All values below are estimates from a machine-learned model of what the named method would give, not calculations or measurements. Some random noise has been added.

Our ML-HSE06 estimate of the pairing energy (isolated neutral defects minus neutral pair, positive if bound) for one Fe atom in place of a host Zn atom paired with a single H interstitial at nearest-neighbour distance in ZnSe (F-43m) is 2.18 eV.
For the nearest-neighbour pair of interstitial Cu and a vacancy left by a missing O atom in GeO2 (P3121) (remark: all defects neutral), we find the ML-HSE06 defect-pair binding energy to be 2.2 eV.
For the first-neighbour pair formed by a vacant Ge site and Nb substituting for Ge in SiGe, ordered as zinc blende (the real alloy is random), ML-HSE06 gives the pairing energy (isolated neutral defects minus neutral pair, positive if bound) as 3.07 eV.
For a pair of adjacent defects in monolayer WS2 comprising an added W atom on top of the layer and the Ti_W substitutional defect, the binding energy (separated minus paired, all defects neutral) at the ML-HSE06 level of theory is 1.90 eV.
Note that the ML-r2SCAN relaxed work of separation for a layer of Ca(111) on a substrate of aluminium diboride-type ScB2(10-11) with 11.1 atoms of B per square nanometre sandwiched between them (remark: not checked against measurements) is 2.1 J/m².
When the Cl_i defect located at the Ge(001)/Ta5Si3 (relaxed from COD 1528331) boundary (remark: an idealized interface) is treated with ML-r2SCAN, the interface segregation energy is -2.8 eV.
The interfacial dopant segregation energy that ML-r2SCAN assigns to Sc at an interstitial site where Ru meets SiGe(001) (remark: an idealized interface) is -1.93 eV.
